Neural-network predictions for known or invented materials (not first-principles results)

| compound | space group | theory | result |
|---|---|---|---|
| GaO4Zr | C2/m | ML-r2SCAN meta-GGA | static dielectric constant 13.3 |
| Pd6YZn | R3 | ML-r2SCAN meta-GGA | shear modulus 38.0 GPa |